1. film of tantalum(110) on actinium oxybromide (001): ML-r²SCAN+rVV10 with HSE06 band edges (remark: this method failed a lab check) n-SBH 1.28 eV
2. cubic zinc sulfide (100)/copper zinc germanium sulfide (110) interface: ML-r²SCAN+rVV10 (remark: this method failed a lab check) work of separation 1.13 J m-2
3. In0.8125Ga0.1875As/In0.8125Al0.0625Ga0.125As on GaSb(001): ML-HSE06 + spin-orbit coupling (remark: this method failed a lab check) hole barrier from In₀.₈₁₂₅Ga₀.₁₈₇₅As into In₀.₈₁₂₅Al₀.₀₆₂₅Ga₀.₁₂₅As 0.03 eV
4. K₄Cr₄Ga₂CoO₁₉ [C2/m]: ML-r²SCAN+U (remark: without LO-TO splitting) top zone-centre optical mode 1011 cm⁻¹
5. La(HSeO3)(SeO3) [Cc], H vacancy: ML-HSE06 (remark: further charges may be stable) (+1/0) donor level above the valence band 0.76 eV
6. Na₈GeP₄ [Fd3̄m]: ML-r2SCAN electron effective mass 0.243 m₀
7. glassy Nb₀.₆₆Ta₀.₁₉Ti₀.₁₅O₂.₄₂₅: ML-r²SCAN with HSE06's shift (remark: a learned potential made the glass; this method failed a lab check) predicted optical band gap (Tauc) 4.17 eV
8. Cu₃ZrTe₄ [P4̄3m]: ML-r2SCAN room-temperature resistivity 73 uOhm cm
9. CuAuGaAlSe₄ [I4̄]: ML-r²SCAN+rVV10 G-modulus 22.7 GPa
10. Be₂SnP₂CN₂ [Pnma]: ML-r2SCAN predicted bandgap 0.71 eV
11. Na₄Zn₂Ge₅Sb₂O₁₇ [P4/mmm], (101) facet: ML-r2SCAN valence band maximum below the vacuum level 5.50 eV
12. Rb₇TlCu₂Se₅S [P4̄]: ML-HSE06 predicted bandgap 1.76 eV
13. HoRh6GeSi3 [P-6m2]: ML-r2SCAN ωp 3.14 eV
14. ruthenium aluminide (110)/lithium oxide (110): ML-r²SCAN+rVV10 (remark: this method failed a lab check) work of separation 1.34 J m-2
15. Li₈Cr₂Fe₃F₂₀ [P1̄]: ML-r²SCAN+U electron effective mass 15.7 m₀
16. glassy Ge₀.₅₁Te₀.₃₈Se₀.₁₁: ML-r²SCAN with HSE06's shift (remark: a learned potential made the glass; this method failed a lab check) predicted optical band gap (Tauc) 0.40 eV
17. Cu₂HfAu [Fm3̄m]: ML-r²SCAN+rVV10 bulk elastic modulus 170 GPa
18. Mg2CSb [P63/mmc]: ML-PBEsol room-temperature resistivity 21.6 uOhm cm
19. Zn0.25Mg0.75S/ZnS0.4375Se0.5625 on Zn0.6875Cd0.3125S(110): ML-HSE06 + spin-orbit coupling (remark: this method failed a lab check) electron barrier from Zn₀.₂₅Mg₀.₇₅S into ZnS₀.₄₃₇₅Se₀.₅₆₂₅ -0.34 eV
20. SiTe2Se2 [P42mc]: ML-r²SCAN+rVV10 G-modulus 8.4 GPa
21. silicon(111) with a Ti₂Pd₃ overlayer, with interfacial Ag: ML-r2SCAN interfacial energy γ 0.16 J m-2
22. Zr5Ni5Ga2 [Amm2]: ML-r2SCAN predicted bandgap 0.00 eV
23. Sr4ZnO5 [Pnma]: ML-r2SCAN electron effective mass 0.42 m₀
24. Cu [Fm3̄m], single tin impurity atom: ML-r2SCAN dissolution energy from the elemental solute 0.53 eV
25. glassy Si₀.₅₅La₀.₂₉Al₀.₁₆O₁.₇₇₅: ML-r2SCAN (remark: a learned potential made the glass) ΔEf -3.21 eV/atom
26. CaScIn6 [P4/mmm]: ML-r2SCAN G-modulus 24.0 GPa
27. MnRh₂Te₄ [C2/m]: ML-PBEsol G-modulus 36.1 GPa
28. Sb₂Te₃ [R3̄m], N-on-Te substitution (N_Te): ML-HSE06 (remark: further charges may be stable) (0/-1) acceptor level above the valence band 0.00 eV
29. film of cobalt monosilicide (110) on gallium(III) selenide (010): ML-r²SCAN+rVV10 with HSE06 band edges (remark: this method failed a lab check) n-SBH 0.95 eV
30. amorphous Si82Ca18 oxynitride with 45% N: ML-r2SCAN (remark: a learned potential made the glass) static dielectric constant 7.9
31. Rh₂In₃ [I4/mmm], neutral missing In atom (v_In), In-rich: ML-r2SCAN defect formation energy 1.15 eV
32. film of tantalum nitride (101̄0) [P6̄m2] on phosphorus pentoxide (100): ML-r²SCAN+rVV10 with HSE06 band edges (remark: this method failed a lab check) n-SBH 1.96 eV